ML-DFT-PBEsol predicts that Hf2Ta10Sn2PC8 (P-62m, hexagonal) has a ρ(300 K) of 32 μΩ-cm.
ML-r2SCAN+rVV10 gives a Na(110)/AlF3(11-20) stack, fit 4 (remark: this method failed a lab check) a work of separation of 0.6 J m⁻².
ML-DFT-r2SCAN predicts that Sc3Au4 (Cmcm) has a bulk modulus B of 115 GPa.
ML-DFT-r2SCAN gives Al19Si4P19 (I-42d) (remark: without LO-TO splitting) a highest-frequency Γ mode without LO–TO splitting of 513 1/cm.
ML-DFT-HSE06 predicts that the (001) surface of ScPO2(SeO3)2 (P21/c) (from the bulk band edges) has an ionisation energy of 8.3 eV.
ML-DFT-r2SCAN predicts that Na3LiMg2O6 (P-1, triclinic) has an effective mass of holes of 5 m_e.
ML-DFT-r2SCAN gives the (110) surface of Ti3N5Rh2 (P4/mmm) a vacuum work function of 3.9 eV.
ML-DFT-r2SCAN gives the a-SiO2/a-HfO2 interface with CsO_x interlayer (Cs dose 10.9×10¹⁴ cm⁻²) (remark: a learned potential made the glass; this method failed a lab check; the HfO2 is largely crystalline) a ΔV_th of -2.19 V.